Learned estimates of DFT results for materials that may not exist.

When the (010) surface plane of Ag5Au4Ga (P-1) is calculated with ML-r2SCAN, the WF is 4.64 eV.

When amorphous Al2O3 covered by crystalline Ti3TaN4, with 2 O/nm² at the interface is calculated with ML-r2SCAN (remark: a learned potential made the glass; this method failed a lab check), the effective work function is 4.14 eV.